Output of a DFT surrogate for known or invented materials (not calculations)

ML-r2SCAN gives lithium sulfide (P4<sub>3</sub>2<sub>1</sub>2, #96) an electronic part of the relative permittivity (ε<sub>el</sub>) of 3.7. ML-r2SCAN+rVV10 gives Os(0001) on Ta2O5(111) (B-type pentoxide structure) (remark: this method failed a lab check) an interfacial work of separation of 1.4 J/m^2.